Surrogate-model predictions

Al(110)/ZrAl3(101) stack by ML-estimated r2SCAN+rVV10 -> work of separation 2.4 J/m²
R-3c Ni3C(10-14) on Fm-3m TaN(100) by ML-estimated r2SCAN+rVV10 -> work of separation 3.4 J/m²
SnNb2O6(100)/rhombohedral LaAlO3(0001) stack by ML-estimated r2SCAN+rVV10 -> work of separation 0.9 J/m²
Hf(0001) on a SiC(10−10) (4H structure) substrate by ML-estimated r2SCAN+rVV10 (remark: this method failed its lab check) -> work of separation 4.2 J/m²
TaGe2(0001)/ZnCr2O4(100) stack by ML-estimated r2SCAN+rVV10 (remark: this method failed a lab check: work of separation) -> work of separation 2.2 J/m²
Y3Ge4(001)/Rh2P(110) stack by ML-estimated r2SCAN+rVV10 -> work of separation 2.8 J/m²
GdTaO4(001)/BiO2(100) stack by ML-estimated r2SCAN+rVV10 -> work of separation 0.8 J/m²
Co(0001) on a MoB(110) (α-MoB type) substrate by ML-estimated r2SCAN+rVV10 (remark: this method has passed no lab check, and failed one on pairs that react) -> work of separation 4.1 J/m²
Pd(111) on a SiO2(100) (rutile structure) substrate by ML-estimated r2SCAN+rVV10 (remark: this method failed a lab check: a work of adhesion's change between two substrates) -> work of separation 0.5 J/m²
Ni3P(110)/CuRhO2(01-12) stack by ML-estimated r2SCAN+rVV10 (remark: this method failed a lab check: work of separation) -> work of separation 2 J/m²
Pm-3m LiTl(100) on Fm-3m BaF2(110) by ML-estimated r2SCAN+rVV10 (remark: this method failed a lab check: work of separation) -> work of separation 0.8 J/m²
Ti2AlN(10-10)/TiH2(112) stack by ML-estimated r2SCAN+rVV10 -> work of separation 2.7 J/m²
Zr5Te4(100)/ZnSiAs2(110) stack by ML-estimated r2SCAN+rVV10 (remark: this method failed a lab check: work of separation) -> work of separation 0.9 J/m²
PrHg(111)/SrHg(111) stack by ML-estimated r2SCAN+rVV10 -> work of separation 2 J/m²
Pt(100)/NdHg(111) stack by ML-estimated r2SCAN+rVV10 -> work of separation 4.2 J/m²
TiN(001) on MoO2(100) (tugarinovite structure) by ML-estimated r2SCAN+rVV10 (remark: this method has passed no lab check, and failed one on pairs that react) -> work of separation 2.1 J/m²
Ti3AlC2(0001)/CdTe(111)A stack by ML-estimated r2SCAN+rVV10 (remark: this method failed a lab check: work of separation) -> work of separation 2.4 J/m²
Ni2Si(001)/Cu3Au(100) stack by ML-estimated r2SCAN+rVV10 -> work of separation 3.4 J/m²
WSi2(001)/Hf5Al3N(10-10) stack by ML-estimated r2SCAN+rVV10 -> work of separation 3.6 J/m²
Ti2AlN(0001)/MnPt(110) stack by ML-estimated r2SCAN+rVV10 -> work of separation 4.7 J/m²
fcc Co(100)/NaYS2(10-14) stack by ML-estimated r2SCAN+rVV10 (remark: this method failed a lab check: work of separation) -> work of separation 1.4 J/m²
PdTe(10-10)/NbIr3(100) stack by ML-estimated r2SCAN+rVV10 -> work of separation 3 J/m²
Ba2BiSbO6(10-11)/OsP2(010) stack by ML-estimated r2SCAN+rVV10 -> work of separation 0.6 J/m²
P63/mmc Pt2Si3(0001) on P63/mmc Ti2AlC(0001) by ML-estimated r2SCAN+rVV10 -> work of separation 4.3 J/m²
MgCl2(0001)/SiC2N4(111) stack by ML-estimated r2SCAN+rVV10 -> work of separation 0.3 J/m²
Pd(100)/SiO2(001) (P4_12_12) stack by ML-estimated r2SCAN+rVV10 (remark: this method failed a lab check: work of separation) -> work of separation 1.6 J/m²
LuMg(100)/KBr(100) stack by ML-estimated r2SCAN+rVV10 (remark: this method failed a lab check: work of separation) -> work of separation 0.4 J/m²
cubic ZnS(100)/SrSnO3(010) stack by ML-estimated r2SCAN+rVV10 -> work of separation 1.1 J/m²
HfSiS(001)/cubic BN(100) stack by ML-estimated r2SCAN+rVV10 (remark: this method failed a lab check: work of separation) -> work of separation 2.1 J/m²
Pm-3m HfRu(110) on Fm-3m Rb2PtCl6(110) by ML-estimated r2SCAN+rVV10 (remark: this method failed a lab check: work of separation) -> work of separation 1.8 J/m²
LaSF(001)/NaLuS2(0001) stack by ML-estimated r2SCAN+rVV10 -> work of separation 0.3 J/m²
Pd3B(001)/YAlO3(001) stack by ML-estimated r2SCAN+rVV10 (remark: this method failed a lab check: work of separation) -> work of separation 1.7 J/m²